Estimated by a model fitted to DFT

According to ML-predicted hybrid DFT (HSE06), interstitial Li paired with Ga-site In (Li_i–In_Ga) in monoclinic gallium(III) oxide has a binding energy (positive if they attract) (Fermi level at mid-gap) of 0.03 eV.
At the ML-estimated hybrid DFT (HSE06) level, Si-site Sr paired with Si-site Re (SrSi–ReSi) in beta-silicon nitride shows a binding energy (positive if they attract) (Re_Si(-1) + Sr_Si(-2) → Re_Si–Sr_Si(-3)) of -0.59 eV.